Predictions of a model fitted to DFT for materials that may not exist

Zr6Ti2N7 [Fm-3m, cubic]
functional: ML-r2SCAN meta-GGA
predicted band gap: 0.00 eV

Rb2Zr4O3N3 [P3m1, trigonal]
functional: ML-r2SCAN, quasi-harmonic to first order
α_V/3 at 300 K (r2SCAN): 9.7 ppm/K

K2CHSO3 [Pccn, orthorhombic]
functional: ML-r2SCAN meta-GGA
electron effective mass m*: 3.4 mₑ

Sr9La6Sm6Re2Tc2O35 (010) surface [P-1, triclinic]
functional: ML-r2SCAN meta-GGA
remark: 4f levels left out
IP: 2.63 eV